Surrogate-model predictions

Calculations on a cubic Laves phase ScNi₂ (111)/cubic CaSe (100) stack with surrogate r2SCAN+rVV10 (remark: this method failed a lab check: work of separation) yield a work of separation of 1.23 J/m2.
Calculations on a hexagonal BN (0001)/monoclinic HfZrO₄ (102) [ferroelectric hafnia (210)] stack with surrogate r2SCAN+rVV10 yield a work of separation of 0.39 J/m2.
Calculations on P6/mmm TaB2(0001) on R-3c Al2O3(0001) with surrogate r2SCAN+rVV10 (remark: this method failed a lab check: work of separation) yield a work of separation of 1.44 J/m2.
Calculations on Pt(111) on TiAl-ended Ti3AlC(111) (antiperovskite structure) with surrogate r2SCAN+rVV10 (remark: this method has passed no lab check, and failed one on pairs that react) yield a work of separation of 5.94 J/m2.
Calculations on Fm-3m ZrO2(111) on F-43m InSb(111)A with surrogate r2SCAN+rVV10 yield a work of separation of 0.43 J/m2.
With surrogate r2SCAN+rVV10, we obtain for Fd-3m YIr2(111) on Fm-3m ZrN(100) a work of separation of 2.67 J/m2.
With surrogate r2SCAN+rVV10, we obtain for an orthorhombic Te₂SO₇ (110)/cubic Rb₂S (111) stack a work of separation of 0.45 J/m2.
With surrogate r2SCAN+rVV10, we obtain for Fm-3m PrH2(111) on R-3c ScBO3(10-11) (remark: this method failed a lab check: work of separation) a work of separation of 0.96 J/m2.
Calculations on a monoclinic Sr₂Ru₃O₁₀ (100)/body-centered tetragonal In (101) stack with surrogate r2SCAN+rVV10 yield a work of separation of 1.68 J/m2.
With surrogate r2SCAN+rVV10, we obtain for a cubic TiRu (110)/fcc Au (110) stack a work of separation of 3.37 J/m2.
Calculations on a B1 NaI (100)/cubic KZnF₃ (100) stack with surrogate r2SCAN+rVV10 yield a work of separation of 0.44 J/m2.
Calculations on a cubic LuPd (100)/pyroxene-type BiGaO₃ (001) stack with surrogate r2SCAN+rVV10 (remark: this method failed a lab check: work of separation) yield a work of separation of 2.75 J/m2.
With surrogate r2SCAN+rVV10, we obtain for the Pt (111)–LaInO₃ (010) interface (remark: this method failed a lab check: a work of adhesion's change between two substrates) a work of separation of 1.99 J/m2.
With surrogate r2SCAN+rVV10, we obtain for a bcc Li (111)/tetragonal TiAl₃ (101) stack a work of separation of 2.1 J/m2.
With surrogate r2SCAN+rVV10, we obtain for an orthorhombic Pt₂Ge₃ (201)/monoclinic NbSe₃ (001) stack a work of separation of 0.93 J/m2.
Calculations on a hexagonal TaB₂ (0001)/monoclinic ZnAs₂ (010) stack with surrogate r2SCAN+rVV10 (remark: this method failed a lab check: work of separation) yield a work of separation of 2.76 J/m2.
With surrogate r2SCAN+rVV10, we obtain for I-42d AgGaSe2(101) on P63/mmc YCuO2(11-22) a work of separation of 1.38 J/m2.
Calculations on a monoclinic MgMoO₄ (110)/InSe (0001) (P6₃/mmc) stack with surrogate r2SCAN+rVV10 yield a work of separation of 0.23 J/m2.
Calculations on P63mc AlN(10-10) on Pnma Sb2S3(101) with surrogate r2SCAN+rVV10 yield a work of separation of 1.04 J/m2.
With surrogate r2SCAN+rVV10, we obtain for an AlB2-type YSi₂ (101̄0)/cubic PbS (110) stack (remark: this method failed a lab check: work of separation) a work of separation of 0.74 J/m2.
With surrogate r2SCAN+rVV10, we obtain for the Ti (0001)–corundum-structured Al₂O₃ (0001) interface (remark: this method failed a lab check: a work of adhesion's change between two substrates) a work of separation of 2.1 J/m2.
With surrogate r2SCAN+rVV10, we obtain for a hexagonal Ti₂AlC (0001)/rhombohedral ZnTiO₃ (0001) stack (remark: this method failed a lab check: work of separation) a work of separation of 3.64 J/m2.
Calculations on Pm-3m SrMg(110) on Fd-3m HfMo2(110) with surrogate r2SCAN+rVV10 yield a work of separation of 2.26 J/m2.
Calculations on R-3m HgIn(10-14) on Pm-3m CsAu(100) with surrogate r2SCAN+rVV10 (remark: this method failed a lab check: work of separation) yield a work of separation of 1.08 J/m2.
Calculations on a hexagonal LaGa₂ (101̄1)/tetragonal MgF₂ (110) stack with surrogate r2SCAN+rVV10 (remark: this method failed a lab check: work of separation) yield a work of separation of 0.62 J/m2.
With surrogate r2SCAN+rVV10, we obtain for a ZrSi2-type HfGe₂ (001)/cubic MgSe (100) stack (remark: this method failed a lab check: work of separation) a work of separation of 0.91 J/m2.
Calculations on an orthorhombic Ti₉Se₂ (100)/trigonal Nd₂O₂S (0001) stack with surrogate r2SCAN+rVV10 (remark: this method failed a lab check: work of separation) yield a work of separation of 1.9 J/m2.
Calculations on Fm-3m Co(111) on P6222 TaGe2(0001) with surrogate r2SCAN+rVV10 yield a work of separation of 3.78 J/m2.
With surrogate r2SCAN+rVV10, we obtain for an orthorhombic LaYO₃ (100)/orthorhombic ScAlN₂ (110) [wurtzite (10-10)] stack a work of separation of 2.12 J/m2.
Calculations on a L12 VIr₃ (100)/cubic FeNi₃ (100) stack with surrogate r2SCAN+rVV10 yield a work of separation of 5.72 J/m2.
With surrogate r2SCAN+rVV10, we obtain for a cubic LaPb₃ (111)/α-Ta (110) stack a work of separation of 2.59 J/m2.
Calculations on P-6m2 MoP(0001) on 4H SiC(0001)A with surrogate r2SCAN+rVV10 (remark: this method failed a lab check: work of separation) yield a work of separation of 5.5 J/m2.